Machine-learning estimates, not calculations

beta-Ga2O3 (C2/m), interstitial Co next to interstitial Li by ML-predicted HSE06 (remark: shallow levels aren't counted) → +3/+2 level below the conduction band minimum 2.05 eV
beta-Si3N4 (P63/m), single O interstitial next to the N monovacancy by ML-HSE06 (remark: shallow levels aren't counted) → distance of the -1/-3 level below the conduction band 0.97 eV
GaAs (F-43m), O in interstitial configuration carrying total charge 0, zinc-blende by ML-r2SCAN → migration energy 1.82 eV
AlAs, +2 state of Zn on interstitial sites, zinc-blende by surrogate HSE06 → migration barrier 0.53 eV
zinc-blende InP, Au_int(-1) by ML-HSE06 → migration barrier 0.83 eV
4H-SiC, Co_int [+3] by ML-predicted r2SCAN → migration barrier 3.01 eV
ZnTe (F-43m), He_i, q = 0, zinc-blende by ML-predicted HSE06 → energy barrier for diffusion (excluding formation) 0.67 eV
Sc2O3, 0 state of Pt in interstitial configuration, bixbyite by surrogate r2SCAN → migration energy 1.48 eV
α-quartz SiO2 (P3221), substitutional sulfur on the oxygen sublattice paired with interstitial fluorine by estimated HSE06 → fixed-charge binding energy (q = +3) 2.83 eV
zinc-blende GaP, complex of substitutional In on the Ga sublattice and an extra, interstitial K atom by estimated HSE06 → charge-neutral pair binding energy 0.08 eV
α-Al2O3, nearest-neighbour configuration of one Ca atom in place of a host Al atom and Hf substituting for Al by ML-estimated HSE06 → neutral binding energy 6.5 eV
zircon-type HfSiO4, N occupying one O site next to a single La atom replacing Si by surrogate HSE06 → binding energy (positive if they attract) (between neutral defects) 1.8 eV
cubic Y2O3 (Ia-3), complex of Ca at an Y site and a Mn_i interstitial by surrogate HSE06 (remark: shallow levels aren't counted) → transition level for +1/0 relative to the VBM 3.04 eV
hexagonal La2O3 (P-3m1), V_La vacancy beside a rhenium atom occupying a lanthanum site by ML-estimated HSE06 (remark: shallow levels aren't counted) → ε(0/-1) referenced to the valence band edge 2.28 eV
fluorite CaF2, interstitially diffusing Be, q = +2 by surrogate r2SCAN → migration barrier 0.95 eV
Si, Lu interstitial in the +1 charge state, diamond-cubic by ML-predicted HSE06 → migration barrier 1.75 eV
zinc-blende ZnS, F at a site normally held by S as a nearest neighbour of substitutional F on the S site by ML-predicted HSE06 → binding energy (positive if they attract) (F_S(+1) + F_S(+1) → F_S–F_S(+2)) -0.03 eV
HfZrO4 (Pc), nearest-neighbor pair of La at a Zr site and In on the Zr site, an ordered alloy by ML-estimated HSE06 → neutral-state association energy 0.91 eV
wurtzite GaN, Y on the Ga sublattice as a nearest neighbour of the Be-on-Ga substitution by estimated HSE06 → binding energy of the complex formed via Be_Ga(0) + Y_Ga(0) → Be_Ga–Y_Ga(0) 0.36 eV
rutile GeO2, first-neighbour pair formed by one O atom in an interstitial position and Cl substituting for O by ML-estimated HSE06 → defect-pair binding energy for Cl_O(+1) + O_i(+1) → Cl_O–O_i(+2) -0.57 eV
In0.5Ga0.5As, with In and Ga in alternate (001) planes (the real alloy is mostly random), nearest-neighbor pair of an O_i interstitial and a vacant In site by ML-predicted HSE06 → binding energy of the complex formed via v_In(-1) + O_i(0) → v_In–O_i(-1) 0.95 eV
wurtzite AlN, nearest-neighbor pair of a Fe_i interstitial and Nb in place of one Al atom by ML-HSE06 → binding energy of the pair in charge state +3 -0.99 eV
YOF (R-3m), mobile interstitial C, q = 0, rhombohedral by surrogate r2SCAN → diffusion barrier 1.35 eV
rutile SnO2, vacant O site as a nearest neighbour of Sr at a site normally held by Sn by surrogate HSE06 → binding energy, neutral complex from neutral partners 5.29 eV
bixbyite In2O3, substitutional Ti on the In site with substitutional Se on the O site as its nearest neighbour by ML-HSE06 (remark: shallow levels aren't counted) → ε(+7/+5) referenced to the valence band edge 0.36 eV
c-BAs, interstitial Na atom directly beside one N atom in an interstitial position by surrogate HSE06 (remark: shallow levels aren't counted) → thermodynamic charge transition level (+1/0) from the valence band 0.06 eV
rhombohedral LaAlO3, Nb_Al-Mn_i complex by estimated HSE06 → Fermi-level-dependent binding energy at the conduction band's bottom 0.72 eV
sinoite (Si2N2O), Fe_Si-N_O pair by ML-HSE06 → binding energy (positive if they attract) (Fe_Si(0) + N_O(0) → Fe_Si–N_O(0)) 1.12 eV
monoclinic ZrO2, P on O's site next to interstitial Cl by surrogate HSE06 (remark: shallow levels aren't counted) → ε(+6/+5) referenced to the valence band edge 1.72 eV
fluorite CeO2, nearest-neighbor pair of Si at an O site and substitutional Ca on the Ce sublattice by surrogate HSE06 → binding energy associated with Ca_Ce(-2) + Si_O(+6) → Ca_Ce–Si_O(+4) 2.75 eV
SnO (P4/nmm), sulfur migration by the vacancy mechanism, tetragonal, on O's site, paired with a vacancy of O, charge +2 by estimated r2SCAN → activation energy for migration 1.49 eV
zircon (O4SiZr), complex formed by Co at an interstitial site and vanadium at an interstitial site by surrogate HSE06 (remark: shallow levels aren't counted) → transition level below conduction band (+3/+2) 3.41 eV